Surrogate-model predictions

P-6m2 LiPd(10-10) on I-42d MgSiAs2(110); surrogate r2SCAN+rVV10 (remark: this method failed a lab check: work of separation); ideal work of separation (W<sub>sep</sub>): 1.96 J m-2
Cr<sub>3</sub>C<sub>2</sub>(001) [Pnma]/TiIr<sub>3</sub>(110) [Pm-3m]; surrogate r2SCAN+rVV10; ideal work of separation (W<sub>sep</sub>): 5.48 J m-2